Estimates from a network trained on simulations for possibly hypothetical materials:

[ML-r2SCAN+SOC] Cs3Ag3As4Se12 (I-4): r2SCAN band gap with spin-orbit coupling = 1.21 eV
[ML-r2SCAN+SOC] C10H4Co2O7Se (P-1): r2SCAN band gap with spin-orbit coupling = 2.16 eV
[ML-r2SCAN+SOC] SiP3Pb3NO (Pmc2_1, No. 26): r2SCAN band gap with spin-orbit coupling = 0.28 eV
[ML-r2SCAN+SOC] Dy(OH)3 (P63/m) (remark: 4f levels left out): r2SCAN band gap with spin-orbit coupling = 4.22 eV
[ML-r2SCAN+SOC] Ca2Si5N8 (P2_1, No. 4): r2SCAN band gap with spin-orbit coupling = 3.92 eV
[ML-r2SCAN+SOC] C2H6ClN3OS (P2_1/c, No. 14): r2SCAN band gap with spin-orbit coupling = 3.64 eV
[ML-r2SCAN+SOC] Ba4In5Ag3P8 (C2/m, No. 12): r2SCAN band gap with spin-orbit coupling = 0.54 eV
[ML-r2SCAN+SOC] Au4UGe2S6 (C2, No. 5): r2SCAN band gap with spin-orbit coupling = 0.57 eV